| formula | space group | system | method | remark | result |
|---|---|---|---|---|---|
| Pnnm CrB4(100) on Fd-3m Ge(110) | - | - | ML-r2SCAN+rVV10 | this method failed a lab check | interfacial work of separation 3.42 J/m² |
| As1 Co1 Mg1 | #62 | - | ML-r²SCAN | - | electron-phonon resistivity at 300 K 56 μΩ-cm |
| Ca1 Mo1 O4 (111) surface | #15 | - | ML-r²SCAN | - | ionization potential 7.40 eV |
| F6 Ge2 Mn1 | #60 | - | ML-r²SCAN | - | rigidity modulus 10.6 GPa |
| Eu1 Na10 Sn12 | #217 | - | ML-r²SCAN | - | conduction-band effective mass 0.55 m₀ |
| Ba1 O8 P2 Zr1 (-112) surface | #2 | from the bulk band edges | ML-r²SCAN | - | ionization potential 7.86 eV |
| aluminum arsenide/Al0.5Ga0.5As0.5Sb0.5 heterojunction, strained to GaAs (001) | - | - | ML-HSE06+SOC | this method failed a lab check | CBO (Al0.5Ga0.5As0.5Sb0.5 − AlAs) 0.17 eV |
| aluminum(111)/1L-MoSSe (S side down) junction | - | - | ML-r2SCAN+rVV10 | - | unrelaxed interfacial cleavage energy 0.47 J/m² |
| La3SbI3 | I4132 | - | ML-r2SCAN+rVV10 | - | Drude plasma frequency 2.01 eV |
| amorphous Co42Ta41Zr17 oxide | - | - | ML-r2SCAN+rVV10 | a learned potential made the glass | per-atom formation energy -2.78 eV/atom |
| Ca2Sr3As4 | P21/c | N on As's site | ML-HSE | further charges may be stable | (0/-) acceptor level above the valence band 1.01 eV |
| Fe6 O12 W1 | #148 | Mg-for-Fe substitution, in the growth that favours it most | ML-r2SCAN with HSE06 band edges | further charges may be stable | formation energy with the Fermi level at midgap 0.82 eV |
| As2 O6 Sn1 | #15 | - | ML-r²SCAN | - | electronic contribution to the dielectric constant from r2SCAN 3.50 |
| Ge10 Se3 | #204 | - | ML-r2SCAN+rVV10 | - | rigidity modulus 36.5 GPa |
| Pb5 S28 Sc12 (101) surface | #1 | - | ML-r2SCAN+rVV10 | - | surface formation energy 0.57 J/m² |
| O14 P5 Y1 | #15 | - | ML-r²SCAN | - | B0 53 GPa |
| As1 Au3 Zr4 | #121 | - | ML-r2SCAN+rVV10 | - | rigidity modulus 39.2 GPa |
| Ag2 O2 Ru1 S3 | #4 | - | ML-r²SCAN | - | effective mass of a hole (m*h) 1.44 m₀ |
| Ba1 Cu1 Ga2 Pd1 | #129 | - | ML-HSE | - | estimated band gap 0.00 eV |
| Sc1 Se3 Si1 | #148 | O-for-Se substitution | ML-DD-RSH-CAM | further charges may be stable | (+/0) donor level above the valence band 0.19 eV |
| ordered HfCoSb0.5As0.5 | #122 | Mg-for-Co substitution | an ML model of the study of a defect (r2SCAN, against HSE06's band edges) | further charges may be stable | ΔEf of the defect at midgap under optimal growth conditions for its formation 2.55 eV |
| Ga1 Mg2 S5 Sc1 | #36 | at 300 K | ML-r²SCAN | - | phonon thermal conductivity of the isotopically pure crystal 3.13 W m⁻¹ K⁻¹ |
| VAgAs2S6 homobilayer | - | - | ML-r2SCAN+rVV10 | this method failed a lab check | work of adhesion 0.288 J/m² |
| Pd2HfO6 | P-31m | (0001) surface, from the bulk band edges | ML-HSE | - | ionization potential 9.16 eV |
| amorphous Y46Sb26Ba17Se11 | - | - | ML-r2SCAN+rVV10 | a learned potential made the glass | per-atom formation energy -1.03 eV/atom |
| Br2 I4 Li15 N3 (001) surface | #71 | - | ML-r²SCAN | - | ionization potential 4.74 eV |
| cadmium(0001) bonded to tantalum carbide (110) | - | - | ML-r2SCAN+rVV10 | this method failed a lab check | interfacial work of separation 2.26 J/m² |
| C2/m CuAl(001) on P63/mmc AgAlO2(10-10) | - | - | ML-r2SCAN+rVV10 with HSE06 band edges | this method failed a lab check | Schottky barrier to the conduction band 0.75 eV |
| As1 Co1 Sb1 (100) surface | #14 | - | ML-RPBE | - | Cl adsorption energy (RPBE) -0.29 eV |
| Cs2 Fr1 Ta1 Te4 | #121 | - | ML-r2SCAN+rVV10 | - | conduction-band effective mass 0.89 m₀ |
| PdAu15 | P-6m2 | (0001) surface | ML-r²SCAN | - | surface formation energy 0.91 J/m² |
| molybdenum(110) bonded to strontium molybdate (112) | - | - | ML-r2SCAN+rVV10 | this method failed a lab check | interfacial work of separation 1.34 J/m² |